A fitted model's guesses (not calculations):

1. Os(0001)/WSi$_2$(110) (molybdenum disilicide structure): ML-r²SCAN+rVV10 (remark: this method failed a lab check) work of separation 5.3 J/m²
2. Au(111)/Si-ended Ti$_3$SiC$_2$(0001) (312 MAX structure): ML-r²SCAN+rVV10 (remark: this method failed a lab check) work of separation 2.6 J/m²
3. CuPd(110)/TaC(001) (rock salt structure): ML-r²SCAN+rVV10 (remark: this method failed a lab check) work of separation 2.9 J/m²
4. Re(0001) on Sc-ended ScB2(11−21) (aluminium diboride structure): ML-r²SCAN+rVV10 (remark: this method failed a lab check) work of separation 3.0 J/m²
5. Nb(110)/Mo-ended Mo$_3$Si(001) (A15 structure): ML-r²SCAN+rVV10 (remark: this method failed a lab check) work of separation 4.4 J/m²
6. Sb(0001) on RuO2(110) (rutile structure): ML-r²SCAN+rVV10 (remark: this method failed a lab check) work of separation 1.2 J/m²
7. Sn(100) on MgTiO3(10−14) (ilmenite structure): ML-r²SCAN+rVV10 (remark: this method failed a lab check) work of separation 0.5 J/m²
8. W(110) on Nb2C(0001) (anti-CdI2 structure): ML-r²SCAN+rVV10 (remark: this method failed a lab check) work of separation 5.9 J/m²